Surrogate-model predictions

Q: What does surrogate r2SCAN+rVV10 give for Fm-3m TiC(100) on Cmcm TaB(001)?
A: The interface separation energy is 3.75 J m⁻².

Task: estimate the surrogate r2SCAN+rVV10 result for Fm-3m PbS(100) on C2/m BiSe2(100).
Answer: interface separation energy 0.59 J m⁻²

Task: estimate the surrogate r2SCAN+rVV10 result for Zn(0001) on a CaMoO4(112) (scheelite structure) substrate (remark: this method failed a lab check: a work of adhesion's change between two substrates).
Answer: work of interfacial separation per unit area 0.39 J m⁻²

Task: estimate the surrogate r2SCAN+rVV10 result for the monoclinic Co2Al9(001)/tetragonal SnO(001) interface (remark: this method failed a lab check: work of separation).
Answer: interface separation energy 0.92 J m⁻²